Surrogate-model predictions

surrogate r²SCAN+rVV10 run on Fm-3m Pd(100)/R-3m RbHoS2(11-20) (remark: this method failed a lab check: work of separation) finished: ideal work of separation = 1.64 J m⁻²